Task: estimate the ML-r2SCAN+rVV10 result for Ca2GeSe2Te (space group Cmc21).
Answer: electron effective mass 0.42 electron masses

Task: estimate the ML-r2SCAN+rVV10 result for AuLaSrSe2S (space group Cmcm, No. 63).
Answer: electron effective mass 0.55 electron masses

Task: estimate the ML-r2SCAN+rVV10 result for BiNa3Se3 (space group P213, No. 198).
Answer: electron effective mass 1.48 electron masses

Task: estimate the ML-r2SCAN, over all directions result for CaSr2P2 (space group Cmc21, No. 36).
Answer: electron effective mass 0.50 electron masses

Q: What does ML-r2SCAN meta-GGA give for Ba5Nb4O15 (space group P-3c1)?
A: The electron effective mass is 2.00 electron masses.

Task: estimate the ML-r2SCAN meta-GGA result for RuTaP (space group F-43m, No. 216).
Answer: electron effective mass 0.31 electron masses

Q: What does ML-HSE06 with spin-orbit coupling where it matters, over all directions give for Al2HgSi6S2 (space group P-3m1, No. 164)?
A: The electron effective mass is 0.40 electron masses.

Q: What does ML-r2SCAN+U give for Na2Co(H2P2O7)2·4H2O (space group P21/m)?
A: The electron effective mass is 41 electron masses.

Q: What does ML-r2SCAN meta-GGA give for WNi2Mg2SeO10 (space group Pmc21, No. 26)?
A: The electron effective mass is 1.05 electron masses.

Q: What does ML-HSE06 with spin-orbit coupling where it matters, over all directions give for BaAl2N2O (space group Pc)?
A: The electron effective mass is 0.54 electron masses.

Task: estimate the ML-r2SCAN+U+rVV10 result for FeMn3Cl8 (space group C2/m, No. 12).
Answer: electron effective mass 5.0 electron masses

Task: estimate the ML-r2SCAN meta-GGA result for ZnNa7Sb8F33 (space group P2/c, No. 13).
Answer: electron effective mass 2.15 electron masses